{"formula": "a-Al2O3 with a crystalline SiVN2 metal gate", "xc": "ML-DFT-r2SCAN", "remark": "a learned potential made the glass; this method failed a lab check", "effective metal work function [eV]": 3.6}